## Ge2MnSe4 (Pnnm)
ML-r²SCAN+rVV10 results
shear modulus of elasticity: 18.8 GPa

## In5Rh3Y2 (Cmc2_1)
ML-r2SCAN results
shear modulus of elasticity: 28.2 GPa